Estimated by a model fitted to DFT

| Formula | Case | Method | Result |
|---|---|---|---|
| 4H-SiC | Sc_Si-Fe_i complex | surrogate HSE06 | binding energy (positive if they attract) (Fermi level at the valence band's top) 1.07 eV |
| wurtzite GaN | missing Ga atom beside Hf in place of one Ga atom | estimated HSE06 | binding energy (positive if they attract) (Hf_Ga(+1) + v_Ga(-3) → Hf_Ga–v_Ga(-2)) 1.88 eV |